Estimates for ideal, clean interfaces

{"compound": "TiIr3(110) [Pm-3m] on top of BaO(100) [Fm-3m]", "method": "ML-r2SCAN+rVV10", "remark": "this method failed a lab check: work of separation", "work of separation [J/m^2]": 1.35}
{"compound": "SrHg(111) [Pm-3m] on top of PtTe2(0001) [P-3m1]", "method": "ML-r2SCAN+rVV10", "work of separation [J/m^2]": 1.15}
{"compound": "Mo(100) [Im-3m] on top of ZrH2(101) [I4/mmm]", "method": "ML-r2SCAN+rVV10", "work of separation [J/m^2]": 3.38}
{"compound": "P-3m1 PdTe2(0001) on Pnma Co2Si(101)", "method": "ML-r2SCAN+rVV10", "work of separation [J/m^2]": 2.28}
{"compound": "ZrH2(101) [I4/mmm] on top of Mg3BN3(10-12) [P6_3/mmc]", "method": "ML-r2SCAN+rVV10", "remark": "this method failed a lab check: work of separation", "work of separation [J/m^2]": 1.94}
{"compound": "Ce(001) in contact with Nb2O5(110) (B-type pentoxide type)", "method": "ML-r2SCAN+rVV10", "remark": "this method failed a lab check: a work of adhesion's change between two substrates", "work of separation [J/m^2]": 3.05}
{"compound": "YbPd(111) [Pm-3m] on top of YB4(110) [P4/mbm]", "method": "ML-r2SCAN+rVV10", "work of separation [J/m^2]": 3.76}
{"compound": "Pt(100) [Fm-3m] on top of NaRhO2(10-14) [R-3m]", "method": "ML-r2SCAN+rVV10", "remark": "this method failed a lab check: work of separation", "work of separation [J/m^2]": 2.13}
{"compound": "P6/mmm ZrB2(10-11) on I41/amd NbBO4(110)", "method": "ML-r2SCAN+rVV10", "remark": "this method failed a lab check: work of separation", "work of separation [J/m^2]": 1.76}
{"compound": "I41/a CaZnF4(101) on Pnma TcP3(100)", "method": "ML-r2SCAN+rVV10", "work of separation [J/m^2]": 0.74}
{"compound": "Nb2GaC(0001) [P6_3/mmc] on top of CdSiAs2(110) [I-42d]", "method": "ML-r2SCAN+rVV10", "remark": "this method failed a lab check: work of separation", "work of separation [J/m^2]": 3.14}
{"compound": "P-6m2 MoP(10-10) on Im-3m Na(100)", "method": "ML-r2SCAN+rVV10", "work of separation [J/m^2]": 1.72}